Predictions of a model fitted to DFT (not simulated directly)

LiSi (lithium monosilicide) [Pnma] by ML-DFT-r2SCAN -> average phonon frequency 266 cm⁻¹
Zr3PdCu2 [Cmmm] by ML-DFT-r2SCAN -> average interband dielectric loss factor ε″ over the 800–2500 nm band 43.3